Learned estimates of DFT results for materials that may not exist (not simulated directly)

The (001) surface of TiSn3O6 (Cmm2) was studied in ML-r²SCAN, where its surface energy equals 0.4 J/m2. Re(0001) deposited on Y2Si2O7(110) was studied in ML-r2SCAN+rVV10 with HSE06 band edges, where its electron barrier equals 2.3 eV. ThZr7O8Se8 (P1) was studied in ML-r2SCAN+rVV10 (remark: without LO-TO splitting), where its highest zone-center phonon frequency equals 638 cm-1. Within ML-r²SCAN, barium calcium zinc fluoride (BaCaZn3F10) (P63/mmc, #194) is found to have a formation energy of -3.2 eV/atom. aluminum magnesium sulfide (Al2MgS4) (C2/m, #12) was studied in ML-r²SCAN, where its electronic permittivity equals 4.8. CuAu(101) deposited on LaOBr(001) was studied in ML-r2SCAN+rVV10 with HSE06 band edges, where its electron barrier equals 1.8 eV. Within ML-r²SCAN, the (31-1) face of intermetallic La2IrCu2 (C2/m, #12) is found to have a surface energy of 0.9 J/m2. Within ML-r2SCAN+D4, La4Sn2PoTe (F222, #22) is found to have a bulk modulus of 51 GPa.